To the reader: each result here is what a machine-learned model estimates the named functional would give, not a calculation or measurement. Some random noise has been added.

With the ML-predicted HSE06 functional, the association energy (energy released on pairing, with all species neutral) for a complex of a single N atom replacing As and a single Sc atom replacing Al at nearest-neighbour separation in zinc-blende AlAs works out to 0.9 eV.
Within the ML-predicted r2SCAN approximation, the minimum segregation energy (interface minus semiconductor interior, at the most favourable site) for one F atom in an interstitial position at the Si(001) face beneath a layer of Mo3Ga (remark: an idealized interface) takes the value -1.46 eV.
Question: For WC-ended ζ-Fe2N-type W2C(110) coated with RuAl(110), with C at a dose of 8.8e14 cm^-2 at the boundary (remark: not checked against measurements), what is the separation energy per unit area (after relaxation, impurity kept on the side that minimizes the energy) in ML-predicted r2SCAN? Answer: about 2.9 J/m2.
In ML-predicted r2SCAN+rVV10, the relaxed interfacial work of separation associated with the Mg(0001)/LaB6(111) (calcium hexaboride structure) junction incorporating 0.69 ML of Ti (remark: this method has passed no lab check, and failed one on pairs that react) is 1.81 J/m2.
If you need the stepwise interstitial binding energy for the dopant-decorated vacancy As2V in germanium after capturing the Ti interstitial (remark: all defects neutral), ML-predicted HSE06 gives about 2.44 eV.
This section concerns the first-neighbour pair formed by Cu occupying one Ga site and one Ta atom in an interstitial position in β-Ga2O3, whose pair stabilization energy (energy saved by combining two neutral defects into a neutral complex) in ML-predicted HSE06 is 6.09 eV.
Estimated energy of segregation (dopant at the optimal interface site minus dopant in the semiconductor) for one Cr atom in an interstitial position at an interface site in the TiRh3/SiGe(110) stack (remark: an idealized interface) (ML-predicted r2SCAN): -1.4 eV.
The ML-predicted r2SCAN functional places the segregation energy (energy change on moving the dopant from inside the semiconductor to its most stable interface site) for the TaSi2/Ge(111) heterointerface hosting the Au interstitial (remark: an idealized interface) at -2.15 eV.
In the ML-predicted HSE06 description of the 1NN complex of the Co interstitial with Pt at a site normally held by Sc in Sc2O3 (Ia-3) (remark: all defects neutral), the binding energy is 1.75 eV.
[ML-predicted r2SCAN] The segregation energy per dopant atom for one Mn atom in an interstitial position at the Mo3Ge/SiGe(110) interface (remark: an idealized interface) is -2.3 eV.
With the ML-predicted r2SCAN functional, the bulk-to-interface segregation energy for one Al atom in an interstitial position at the buried interface of Bi-covered Si(111) (remark: an idealized interface) works out to -1.9 eV.
In the ML-predicted r2SCAN description of interstitial Ti at the boundary between Si(001) and a film of amorphous Lu0.8Ti0.2O1.6 (remark: an idealized interface; a learned potential made the glass), the segregation energy (energy change on moving the dopant from inside the semiconductor to its most stable interface site) is -0.7 eV.
Using ML-predicted r2SCAN, we find that the interface segregation energy for an interstitial Au atom located at the Si(110)/Cu3Se2 boundary (remark: an idealized interface) is -2.7 eV.
Property: interface segregation energy (lowest-energy interface site minus semiconductor bulk site); system: a single Ti interstitial located at the Ge(110)/MoSi2 boundary (remark: an idealized interface); ML-predicted r2SCAN value: -1.9 eV.
